Estimated by a model fitted to DFT

monoclinic HfO2 in P21/c, Te on O's site next to interstitial N by ML-estimated HSE06 (remark: shallow levels aren't counted) => (+3/+1) level relative to the valence band maximum 1.87 eV